Approximate values: calculated results with some random noise added.

According to approximate HSE06 hybrid DFT, the binding energy (positive if they attract) (between neutral defects) for a substitutional Be impurity at the B site neighboring a substitutional Mg impurity at the B site in h-BN (remark: Be_B–Mg_B(0) has rearranged away from the named sites) equals 2.04 eV.
The approximate r2SCAN meta-GGA segregation energy at the deepest site for Sr dissolved in Co at 400 K is -3.22 eV.
With approximate HSE06 hybrid DFT, the binding energy (positive if they attract) (between neutral defects) for Ge on Si's site next to Pt on Si's site in diamond cubic Si (Fd-3m) is 0.08 eV.
The work of separation obtained with approximate r2SCAN+rVV10 for P-6m2 ZrTe(11-20) on R-3m Bi2Te3(0001) (remark: this method failed a lab check: work of separation) is about 1.0 J/m².
With exchange and correlation described by approximate r2SCAN+rVV10 with HSE06 band edges, the hole barrier from the lower sheet into the upper for PtSeTe/Mo0.25W0.75S2 bilayer (remark: this method failed a lab check: barrier for holes) is about -1.2 eV.
Estimated migration barrier (within the (0 0 1) plane) for diffusion of interstitial F in hexagonal La2O3 (P-3m1, No. 164, -1 charge state) (approximate r2SCAN meta-GGA): about 1.1 eV.
When V(Ga)-mediated Zn(Ga) diffusion in wurtzite GaN (P63mc, No. 186, -4 charge state) (remark: The guest and the vacancy have formal charges of one sign, so they may repel, and be kept together only by the definition) is treated with approximate HSE06 hybrid DFT, the top of the highest hop in which the guest moves is about 1.73 eV.
In the approximate HSE06 hybrid DFT description of diffusion of interstitial Ag in zinc-blende BN (F-43m, No. 216, neutral, unpaired electrons: 1), the migration barrier (in all three dimensions) is about 2.85 eV.
Our approximate r2SCAN (Ansatz, unrelaxed) estimate of the segregation energy from the bulk for the C-doped a-Ti0.62Si0.38/Si contact (sample 1, dopant on Si site 7 in the film, coordination 7 Ti + 2 Si) is about -0.5 eV.
Question: For F-43m BAs(110) with a R-3c Al2O3(01-12) overlayer, what is the work of separation in approximate r2SCAN+rVV10? Answer: about 1.08 J/m².
Using approximate r2SCAN meta-GGA, we find that the activation energy of diffusion for Pt migration by the vacancy mechanism in Nb (Im-3m, bcc, on Nb's site, paired with a vacancy of Nb) is about 3.5 eV.
Going by approximate HSE06 with spin–orbit coupling, the hole barrier from the first layer into the second for CdS/CdS0.75Te0.25 on InP(001) should be -0.82 eV.
Turning to N on C's site next to interstitial F in 4H-SiC (P63mc), the approximate HSE06 hybrid DFT binding energy (positive if they attract) (between neutral defects) amounts to about 3.99 eV.
For a substitutional Cl impurity at the S site neighboring a substitutional Re impurity at the Mo site in molybdenite (MoS2) (P63/mmc, No. 194), approximate HSE06 hybrid DFT gives the transition level below conduction band (+2/+1) as 1.4 eV.
With exchange and correlation described by approximate r2SCAN+rVV10, the work of separation for Pnma GeS(100) with an I41/amd Sn(100) overlayer (remark: this method failed a lab check: work of separation) is 0.1 J/m².
For BaSn0.25Ti0.75O3/YSc0.75In0.25O3 on NdScO3(001), approximate dielectric-dependent hybrid with spin–orbit coupling gives the hole barrier from the first layer into the second as about 0.1 eV.
Density functional theory with approximate HSE06 hybrid DFT puts the binding energy (positive if they attract) (between neutral defects) for a substitutional Hf impurity at the Si site neighboring an O interstitial in alpha-quartz SiO2 at 0.65 eV.
The approximate r2SCAN+rVV10 with HSE06 band edges result for the hole barrier from the lower sheet into the upper of Bi2Se3/MoSe2 bilayer (remark: this method failed a lab check: barrier for holes) is 0.18 eV.
